Within ML-r2SCAN+U, FeGeSbO₆ (#102) (300 K) is found to have a k_L (no isotope scattering) of 25 W/m-K.

Within an ML model of the study of adsorption in HSE06+D4 (starting from r2SCAN's structures), the (113̄) face of ScNi₃Si₂ (#12) is found to have a HSE06+D4 adsorption energy of oxygen of -1.4 eV.